Surrogate-model predictions

| Crystal | Method | Remark | W_sep [J/m²] |
|---|---|---|---|
| TiO2(100) (P4_2/mnm) on top of BaZnOS(110) | ML-estimated r2SCAN+rVV10 | - | 1.17 |
| Pnnm CuSe2(010) on C2/c BiVO4(010) | ML-estimated r2SCAN+rVV10 | this method failed a lab check: work of separation | 0.44 |
| As2S3(010) on top of DyCl3(010) | ML-estimated r2SCAN+rVV10 | - | 0.21 |
| Al(111) on ZnWO4(010) (wolframite structure) | ML-estimated r2SCAN+rVV10 | this method failed a lab check: a work of adhesion's change between two substrates | 0.91 |
| Pnma Ir2Si(001) on Cmcm ScSi(111) | ML-estimated r2SCAN+rVV10 | - | 4.01 |
| Sn(100) on top of Ca3GeO(110) | ML-estimated r2SCAN+rVV10 | this method failed a lab check: work of separation | 1.39 |
| ScPd3(111) on top of RhF3(0001) | ML-estimated r2SCAN+rVV10 | this method failed a lab check: work of separation | 3.17 |
| NiSi2(110) on top of NdAlO3(11-20) | ML-estimated r2SCAN+rVV10 | this method failed a lab check: work of separation | 1.39 |
| SrNb4O6(001) on top of BeO(10-10) | ML-estimated r2SCAN+rVV10 | this method failed a lab check: work of separation | 2 |
| P63/mmc Ti3AlC2(0001) on I4/mcm Zr2Si(101) | ML-estimated r2SCAN+rVV10 | - | 3.4 |
| HfO2(001) (Pbca) on top of LuNbO4(110) | ML-estimated r2SCAN+rVV10 | - | 1.44 |
| corundum-structured Ga2O3(11−20)–Pt3Sn(111) interface | ML-estimated r2SCAN+rVV10 | this method failed a lab check: a work of adhesion's change between two substrates | 1.32 |
| P63/mmc Hf(0001) on Pmmn TaNi3(001) | ML-estimated r2SCAN+rVV10 | - | 4.83 |
| Os(0001) on BaO-ended BaTiO3(001) (cubic perovskite structure) | ML-estimated r2SCAN+rVV10 | this method failed a lab check: a work of adhesion's change between two substrates | 0.88 |
| Al(111) on top of KMgH3(100) | ML-estimated r2SCAN+rVV10 | this method failed a lab check: work of separation | 0.44 |
| Ge(110) on top of LaOCl(001) | ML-estimated r2SCAN+rVV10 | - | 0.19 |
| LiPb(11-20) on top of NbAs(001) | ML-estimated r2SCAN+rVV10 | - | 2.28 |
| V-terminated V2AlC(0001)–AgMg(110) interface | ML-estimated r2SCAN+rVV10 | this method has passed no lab check, and failed one on pairs that react | 3.31 |
| MgSe2(100) on top of BPO4(100) | ML-estimated r2SCAN+rVV10 | - | 0.37 |
| KLaTe2(11-20) on top of Tb2O2Te(103) | ML-estimated r2SCAN+rVV10 | - | 0.61 |
| Fm-3m Co2FeAl(111) on P63/mcm Hf5Si3(0001) | ML-estimated r2SCAN+rVV10 | - | 4.25 |
| Nd2O2Te(103) on top of LiZnN(110) | ML-estimated r2SCAN+rVV10 | - | 0.98 |
| I4/mcm CoSn2(110) on F-43m CdTe(111)A | ML-estimated r2SCAN+rVV10 | this method failed a lab check: work of separation | 1.1 |
| CrCl3(0001) on top of GdAlO3(110) | ML-estimated r2SCAN+rVV10 | - | 0.5 |
| Y2C(0001) on top of GaSb(110) | ML-estimated r2SCAN+rVV10 | this method failed a lab check: work of separation | 2.07 |
| WC(11-20) on top of RuP2(010) | ML-estimated r2SCAN+rVV10 | this method failed a lab check: work of separation | 4.19 |
| Fm-3m GdSb(100) on I-4 Ni3P(100) | ML-estimated r2SCAN+rVV10 | - | 2.28 |
| WSi2(110)–Ir(001) interface | ML-estimated r2SCAN+rVV10 | this method has passed no lab check, and failed one on pairs that react | 5.44 |
| LaPO4(001)–Pt3Sn(111) interface | ML-estimated r2SCAN+rVV10 | this method failed a lab check: a work of adhesion's change between two substrates | 0.74 |
| YPt3(111) on top of Bi(01-12) | ML-estimated r2SCAN+rVV10 | - | 2.02 |
| Nb5Ge3(110) on top of rhombohedral Al2O3(01-12) | ML-estimated r2SCAN+rVV10 | this method failed a lab check: work of separation | 1.64 |
| TiAl-terminated Ti3AlN(111)–Hf(0001) interface | ML-estimated r2SCAN+rVV10 | this method has passed no lab check, and failed one on pairs that react | 3.95 |